None of the values below was calculated or measured; each is a machine-learned estimate of what the named method would yield. Some random noise has been added.

The estimated r2SCAN result for the interface segregation energy (lowest-energy interface site minus semiconductor bulk site) of substitutional arsenic on the Si site at an interface site in the a-Dy0.6Hf0.4O1.7/SiGe3(001) stack (remark: an idealized interface; a learned potential made the glass) is -0.9 eV.
We report the estimated r2SCAN energy of segregation (dopant at the optimal interface site minus dopant in the semiconductor) for an interstitial carbon atom sitting between the Pt film and the Ge(110) surface (remark: an idealized interface) as -2.53 eV.
According to estimated r2SCAN, the bulk-to-interface transfer energy (dopant energy at the best interface site minus that in the semiconductor) for the Ag_i defect at the junction of Ni2Si (Co2Si type) and SiGe(001) (remark: an idealized interface) equals -2.7 eV.
Based on estimated r2SCAN, the segregation energy (energy change on moving the dopant from inside the semiconductor to its most stable interface site) for selenium on a host lattice site in the interfacial region of NbCrN/Si(001) (remark: an idealized interface) is estimated at -2.7 eV.
Entry for interstitial aluminum at the boundary between SiGe(001) and a film of a-Dy2O3 (remark: an idealized interface; a learned potential made the glass): estimated r2SCAN segregation energy per dopant atom = -5.2 eV.
In this work, the segregation energy (best interface site versus semiconductor bulk, negative values favour pile-up) for the RhGa (relaxed from COD 1540930)/Si(001) heterointerface hosting an extra boron atom between lattice sites (remark: an idealized interface) at the estimated r2SCAN level is -3.3 eV.
The table lists the estimated r2SCAN segregation energy (energy change on moving the dopant from inside the semiconductor to its most stable interface site) for zinc on the Si sublattice at the boundary between Si(001) and a film of Hf3Ge2 (U3Si2 type) (remark: an idealized interface) as -2.1 eV.
Within the estimated r2SCAN approximation, the minimum segregation energy (interface minus semiconductor interior, at the most favourable site) for one hydrogen atom in an interstitial position sitting between the Gd5Si3 film and the Si(111) surface (remark: an idealized interface) takes the value -1.4 eV.
For reference, the estimated r2SCAN best-site segregation energy (interface minus semiconductor interior) for a single chlorine interstitial at an interface site in the Ti2Pd3 (relaxed from COD 1522188)/Si(001) stack (remark: an idealized interface) is -2.22 eV.
For the tellurium-on-Si substitution where Sc3In meets Si(110) (remark: an idealized interface), the solute segregation energy (energy with the dopant at its preferred interface site less that with it in the semiconductor) at the estimated r2SCAN level of theory is -2.4 eV.
With the estimated r2SCAN functional, the bulk-to-interface transfer energy (dopant energy at the best interface site minus that in the semiconductor) for a single molybdenum interstitial at the interface that Si(001) forms with YPt2 (remark: an idealized interface) works out to about -2.0 eV.
The estimated r2SCAN result for the best-site segregation energy (interface minus semiconductor interior) of an interface between BaGe and Si(001) containing the titanium interstitial (remark: an idealized interface) is about -0.9 eV.
